Estimated by a model fitted to DFT

When hexagonal ZnO(10-10)/hexagonal LiO(10-10) is calculated with ML-r2SCAN+rVV10, the W_sep is 0.9 J m⁻².

We ran ML-r2SCAN+rVV10 on P63/mcm Hf5Si3(0001) on P-3m1 Mg3Sb2(0001) (remark: this method failed a lab check: work of separation) and found that its W_sep is 2.7 J m⁻².

When hexagonal WS2(0001)/orthorhombic AlO2H(100) is calculated with ML-r2SCAN+rVV10, the W_sep is 0.2 J m⁻².

When TiO2(101) [I41/amd]/hexagonal K3P(10-10) is calculated with ML-r2SCAN+rVV10, the W_sep is 0.7 J m⁻².